Estimated by a model fitted to DFT

Crystal	Symmetry	System	Theory	Remark	Result
ZnTe	F-43m	nearest-neighbour configuration of one P atom in place of a host Te atom and substitutional Ge on the Zn site	estimated HSE06	shallow levels aren't counted	E_C − ε(+1/-1) 1.03 eV
TiO2	P42/mnm	diffusing Ta interstitials in the +3 charge state, rutile	ML-r2SCAN	-	energy barrier for diffusion (excluding formation) 1.76 eV
α-quartz SiO2	-	Sn on Si's site next to interstitial K	ML-estimated HSE06	-	equilibrium binding energy at mid-gap 0.22 eV
Hf0.5Zr0.5O2 in hafnia's polar orthorhombic form, with Hf and Zr in alternate (001) planes	-	Fe interstitial and one Ga atom in place of a host Zr atom side by side	estimated HSE06	-	Fermi-level-dependent binding energy at the host's own trapped hole's level 0.92 eV
bixbyite In2O3	-	C on O's site next to Nb on In's site	ML-HSE06	-	binding energy (positive if they attract) (C_O(+2) + Nb_In(+2) → C_O–Nb_In(+4)) -1.06 eV
Y2O3	Ia-3	substitutional S on the O sublattice diffusing with a O vacancy carrying total charge 0, bixbyite	ML-estimated HSE06	-	rate-limiting migration barrier 3.01 eV
GaN	-	Ni interstitial in the +1 charge state, wurtzite	ML-estimated r2SCAN	-	energy barrier for diffusion (excluding formation) 0.88 eV
ZB gallium arsenide	-	defect pair of a Li substitutional on Ga and a vanadium interstitial defect	ML-predicted HSE06	-	pairing energy (isolated defects minus complex) for Li_Ga[−1] + vanadium_i[+2] -> (Li_Ga–vanadium_i)[+1] 1.54 eV
SiC	-	Cd on the Si site paired with a Si vacancy carrying total charge -1, 4H	surrogate HSE06	-	energy barrier for diffusion (excluding formation) 3.86 eV
wurtzite AlN	P63mc	nearest-neighbour configuration of a single Mn atom replacing Al and an empty Al lattice site	surrogate HSE06	shallow levels aren't counted	thermodynamic charge transition level (0/-1) from the valence band 1.92 eV
monoclinic ZrO2	P21/c	S substituting for O paired with substitutional W on the Zr sublattice	estimated HSE06	-	binding energy for S_O(+6) + W_Zr(+2) → S_O–W_Zr(+8) -1.89 eV
rutile GeO2	-	Pt on interstitial sites [+1]	estimated r2SCAN	-	migration energy 0.77 eV
wurtzite BeO	P63mc	C occupying one O site and substitutional Cl on the O site side by side	ML-predicted HSE06	-	binding energy with the Fermi level at the valence band's top -1.98 eV
β-Ga2O3	C2/m	nearest-neighbour pair of In occupying one Ga site and Mo on the Ga sublattice	ML-HSE06	-	pair binding energy (In_Ga(0) + Mo_Ga(+2) → In_Ga–Mo_Ga(+2)) -0.03 eV
tetragonal SrTiO3	-	nearest-neighbor pair of a nitrogen atom at an interstitial site and tantalum in place of one titanium atom	surrogate HSE06	-	binding energy (positive if they attract) (between neutral defects) 1.23 eV
Si	Fd-3m	migration of interstitial Pd, diamond-cubic, charge +2	ML-predicted r2SCAN	-	migration enthalpy 0.66 eV
bixbyite Sc2O3	-	Y-on-Sc substitution as a nearest neighbour of Fe at an interstitial site	surrogate HSE06	shallow levels aren't counted	transition level above valence band (+1/0) 3.99 eV
germanium	-	nearest-neighbor pair of an O atom at an interstitial site and Pd at a Ge site	ML-estimated HSE06	shallow levels aren't counted	transition level above valence band (0/-1) 0.46 eV
rutile SnO2	-	C_O-I_O pair	surrogate HSE06	shallow levels aren't counted	E_C − ε(+3/+1) 0.68 eV
2H-WS2	P63/mmc	nearest-neighbor pair of interstitial Mn and Na on the W site	ML-estimated HSE06	-	reaction energy gain for Na_W(-2) + Mn_i(+2) → Na_W–Mn_i(0) 2.6 eV
monoclinic HfO2	P21/c	first-neighbour pair formed by La on the Hf sublattice and Li occupying one Hf site	ML-predicted HSE06	shallow levels aren't counted	transition level above valence band (-1/-2) 1.42 eV
rhombohedral LaAlO3	R-3c	Ca in place of one La atom next to substitutional Sn on the Al sublattice	ML-HSE06	-	complex binding energy, Ca_La(+1) + Sn_Al(+1) → Ca_La–Sn_Al(+2) -0.02 eV
Rh	-	As substituting Rh and migrating via a Rh vacancy, fcc	ML-r2SCAN	-	activation energy for migration 1.57 eV
zinc-blende ZnS	-	nearest-neighbor pair of chlorine in place of one sulfur atom and boron on the zinc site	ML-HSE06	-	complex binding energy for total charge +2 -0.36 eV